Estimates, from a fitted model

Columns: ML-estimated work function [eV]; ML-estimated formation energy [eV per atom]; ML-estimated melting point [K]
Ge0.4Sn0.6S (space group Pnma): 4.73 -0.47 930
Li4Si24 (space group Cmcm): 4.54 -0.06 1100
Gd6Mg9Ni6Sm: 3.32 -0.26 990
BaCuHfSe: 2.77 -0.96 1500
CrAsS4: 4.91 -0.43 940
Hf0.2Ti0.8: 4.07 -0.02 1800
Dy2Ag3Sb3: 4.23 -0.61 1400
B5.86Gd0.3La0.7: 2.80 -0.51 2900
Co8.55Fe0.45S8 (space group Fm-3m): 5.10 -0.51 1500
Al3C3Gd: 3.37 -0.46 2100
CuOs: 4.83 0.20 1800
BaCd2Ge5MnTb4: 3.33 -0.72 1600
thallium(III) selenide (Tl2Se3): 4.70 -0.23 650
Ba0.05Rh0.95: 4.63 0.01 2100
GaSnTe: 4.64 -0.37 880
Ba0.35Ca0.65TiO3: 4.39 -3.45 2000
SiMoPb2Se2S4: 5.09 -0.66 1100
Cd3La2O6: 4.35 -2.39 1800
CoZn2: 4.39 -0.10 1100
CePtIn3.9Zn0.1: 3.96 -0.61 1300
BBrTe (space group P3m1): 4.83 -0.14 620
Fe4Te2SN2: 4.92 -0.22 1200
Cu2SnTe10Tl3Y3: 4.60 -0.80 1100
SrTe2: 3.86 -1.29 1400